Q: What does ML-r²SCAN give for the (11-28) hexagonal BeLuGe surface (P-6m2, No. 187)?
A: The surface formation energy is 1.68 J/m2.

Task: estimate the ML-r²SCAN result for the (110) tetragonal La₅CTe₄ surface (I4/m, No. 87).
Answer: surface formation energy 0.51 J/m2

Q: What does ML-r²SCAN+rVV10 give for the (100) orthorhombic TiIn₄Se₃ surface (Pbca, No. 61)?
A: The surface formation energy is 0.37 J/m2.

Task: estimate the ML-r²SCAN result for the (2-1-11) surface of CsIr3O6 (P-31m).
Answer: surface formation energy 0.76 J/m2

Q: What does ML-r²SCAN+rVV10 give for the (40-1) monoclinic Zr₂PaLi₃S₆ surface (C2/m, No. 12)?
A: The surface formation energy is 0.74 J/m2.

Q: What does ML-r²SCAN give for the (21-31) rhombohedral Ni₃Ti₄ surface (R-3, No. 148)?
A: The surface formation energy is 2.10 J/m2.

Task: estimate the ML-r²SCAN+rVV10 result for the (100) cubic ZnBa₂SO₆ surface (Fm-3m, No. 225).
Answer: surface formation energy 1.04 J/m2

Task: estimate the ML-r²SCAN result for the (100) tetragonal Zr₂Ba₃S₇ surface (I4/mmm, No. 139).
Answer: surface formation energy 0.54 J/m2